Estimates from a network trained on simulations:

| formula | symmetry | system | functional | remark | result |
|---|---|---|---|---|---|
| tetragonal CuAl3Bi2Se2 | P-4m2, tetragonal | Sn(Bi) | ML-r2SCAN with HSE06 band edges | further charges may be stable | (-/0) charge transition level above the VBM 0.2 eV |
| interface of KSbO3 with KTa0.25Nb0.75O3, pseudomorphic on AgTaO3(001) | - | - | an ML model of a dielectric-dependent hybrid + spin-orbit coupling | this method failed a lab check | hole barrier from KSbO3 into KTa0.25Nb0.75O3 -0.3 eV |